Machine-learning estimates, not calculations

{"compound": "cadmium(II) telluride", "space_group": "F4̄3m", "system": "V_Cd-mediated Ti_Cd diffusion, zinc-blende, neutral", "method": "ML-estimated DFT-r2SCAN", "migration barrier [eV]": 1.33}
{"compound": "wurtzite gallium(III) nitride", "system": "substitutional O on the N site neighboring substitutional P on the Ga site", "method": "ML-estimated DFT-HSE06", "binding energy of the complex (EF = Ev + Eg/2, positive means attraction) [eV]": -1.45}
{"compound": "ZrN", "space_group": "Fm-3m", "system": "Ag migration by the vacancy mechanism, rock-salt, on Zr's site, paired with a vacancy of Zr", "method": "ML-predicted DFT-r2SCAN", "migration barrier [eV]": 3.25}
{"compound": "monoclinic zirconium oxide", "space_group": "P2₁/c", "system": "substitutional N on the O site neighboring substitutional Zn on the Zr site", "method": "ML-predicted DFT-HSE06", "binding energy of the complex ((N_O–Zn_Zr)⁺² formed from N_O⁺⁴ + Zn_Zr⁻², positive means attraction) [eV]": 3.29}
{"compound": "hafnium dioxide", "space_group": "Pca2₁", "system": "As diffusing interstitially, polar orthorhombic, neutral", "method": "estimated DFT-r2SCAN", "migration barrier [eV]": 1.14}
{"compound": "trisilicon tetranitride", "space_group": "P6₃/m", "system": "Fe diffusing interstitially, β-phase, +2 charge state", "method": "estimated DFT-r2SCAN", "migration barrier [eV]": 0.26}
{"compound": "indium gallium zinc oxide", "space_group": "P2/m", "system": "substitutional F on the O site neighboring substitutional Mn on the In site, an ordered alloy", "method": "surrogate DFT-HSE06", "remark": "shallow levels aren't counted", "double donor level (+2/+1) above Ev [eV]": 0.43}
{"compound": "Cu2O", "space_group": "Pn-3m", "system": "Si on Cu's site next to interstitial Na", "method": "surrogate DFT-HSE06", "binding energy of the complex (neutral pair from neutral constituents, positive means attraction) [eV]": 0.11}
{"compound": "2H-WS2", "space_group": "P63/mmc", "system": "Mg on W's site next to interstitial H", "method": "ML-estimated DFT-HSE06", "binding energy of the complex (neutral pair from neutral constituents, positive means attraction) [eV]": 2.04}
{"compound": "c-indium sesquioxide", "system": "Li interstitial neighboring a native O interstitial", "method": "ML-predicted DFT-HSE06", "binding energy of the complex ((Liᵢ–Oᵢ)⁻¹ formed from Liᵢ⁺¹ + Oᵢ⁻², positive means attraction) [eV]": 1.27}
{"compound": "zincblende indium(III) phosphide", "system": "substitutional O on the P site neighboring the vanadium interstitial", "method": "estimated DFT-HSE06", "binding energy of the complex (p-type limit, EF = Ev, positive means attraction) [eV]": -0.59}
{"compound": "zincblende boron nitride", "system": "substitutional As on the B site neighboring substitutional Se on the N site", "method": "ML-DFT-HSE06", "remark": "shallow levels aren't counted", "transition level (+3/+1) above Ev [eV]": 2.51}